Ag4 Au3 Ir9 Ni3 Pt1 (Cmmm) by ML-r²SCAN -> predicted band gap 0.00 eV
Sr4Ta7Cu2NO21 (P-1) by ML-r²SCAN -> predicted band gap 1.38 eV
GeMnO4 (P321) by ML-r2SCAN+U -> predicted band gap 1.79 eV
N4 Ti1 Zr2 (P2/m) by ML-r²SCAN -> predicted band gap 0.12 eV